Rough figures, taken from calculations and perturbed at random.

Applied to migration of the Mg_{Ta}–V_{Ta} pair in bcc tantalum (No. 229), approximate DFT (r2SCAN) gives the dopant–vacancy binding energy (positive for a bound pair) as 0.2 eV.
Note on migration of the Mg_{Al}–V_{Al} pair in Al (aluminum): dopant–vacancy binding energy (positive for a bound pair) with approximate DFT (r2SCAN) is 0.05 eV.
We consider migration of the Pd_{Ti}–V_{Ti} pair in hcp titanium (No. 194), for which the approximate DFT (r2SCAN) dopant–vacancy binding energy (positive for a bound pair) is 0.1 eV.
[approximate DFT (r2SCAN)] The dopant–vacancy binding energy (positive for a bound pair) for migration of the Pt_{Rh}–V_{Rh} pair in Rh (rhodium metal) is 0.15 eV.
The approximate DFT (r2SCAN) data give the dopant–vacancy binding energy (positive for a bound pair) for migration of the Pd_{Al}–V_{Al} pair in Al (aluminum) as 0.01 eV.
As for migration of the Nb_{Cu}–V_{Cu} pair in Cu (copper), the dopant–vacancy binding energy (positive for a bound pair) with approximate DFT (r2SCAN) comes out at about 0.1 eV.
If approximate DFT (r2SCAN) is used for migration of the Re_{Ti}–V_{Ti} pair in hcp titanium (No. 194), the resulting dopant–vacancy binding energy (positive for a bound pair) is about 0.3 eV.
The approximate DFT (r2SCAN) dopant–vacancy binding energy (positive for a bound pair) for migration of the Re_{Pt}–V_{Pt} pair in Pt (platinum) is 0.1 eV.
For vanadium migration by the vacancy mechanism in Al (Fm-3m, fcc, on Al's site, paired with a vacancy of Al), the approximate DFT (r2SCAN) dopant–vacancy binding energy (positive for a bound pair) is 0.03 eV.
